Estimates, from a fitted model

ML-estimated bandgap [electronvolts]
Mn₃SeO₆, 2.98
NaSrBr₃, 6.06
RuS₀.₃₉₂Se₁.₅₆₈, 1.00
Si₂₄H₁₈NTa₀.₉₈Nb₀.₀₂S, 1.72
Zr₀.₇₅Ti₀.₂₅S₃, 1.59
K₀.₇Li₀.₃Se, 1.71
HoTe₀.₆O₂.₄, 3.59
Ba₂HfTe₂Se₂, 0.87
Na₂Ga₂GeTe₆, 1.30
La₂Yb₂Y₆S₁₅, 1.82
LaZrBiSe2O3, 1.25
CuGa₀.₂₅Al₀.₇₅Te₂, 1.73
K3PW3O13, 3.37
DyAg₃SnHgTe₆, 0.60
SnSO, 2.41
Bi₂SBr₂O₁₁, 3.92